Output of a DFT surrogate for known or invented materials (not first-principles results)

crystal & space group & functional & direct absorption onset at α = 10 μm⁻¹ [eV] \\
\hline
Ru₂Cs₄Br₃ClF₈ & #2 & ML-r²SCAN shifted to the HSE06 gap & 3.54 \\
AuHgDy₃S₇ & #33 & ML-r²SCAN shifted to the HSE06 gap & 2.56 \\
BiLaNa₂Se₄ & #10 & ML-r²SCAN+rVV10 shifted to the HSE06 gap & 3.05 \\
BaAl2Ge2O8 & P21/c & ML-r²SCAN shifted to the HSE06 gap & 7.12 \\
K3CrH7 & Fmm2 & ML-r²SCAN shifted to the HSE06 gap & 5.62 \\
TiMnLi₄O₆ & #5 & ML-r²SCAN+U shifted to the HSE06 gap & 4.41 \\
C12H12Nb2N4O3 & Pmn21 & ML-r²SCAN+rVV10 shifted to the HSE06 gap & 3.44 \\
Ac₄O₉B₂ & #14 & ML-r²SCAN shifted to the HSE06 gap+SOC & 6.31 \\
SrGa6Al6O19 & P63mc & ML-r²SCAN shifted to the HSE06 gap & 6.67 \\
CdAlSbS & Pna21 & ML-r²SCAN+rVV10 shifted to the HSE06 gap & 2.97 \\
Bi₃Al₂SrSbO₁₁ & #2 & ML-r²SCAN shifted to the HSE06 gap & 4.76 \\
ZnSeO₃ & #62 & ML-r²SCAN shifted to the HSE06 gap & 5.74 \\
Bi2LaTe2BrCl4 & C2/c & ML-r²SCAN shifted to the HSE06 gap+SOC & 1.87 \\
BeB₂O₄ & #1 & ML-r²SCAN shifted to the HSE06 gap & 10.14 \\
K2LiTlBr6 & R3 & ML-r²SCAN+rVV10 shifted to the HSE06 gap & 2.79 \\
WFeLuCaO₆ & #1 & ML-r²SCAN+U shifted to the HSE06 gap & 2.63 \\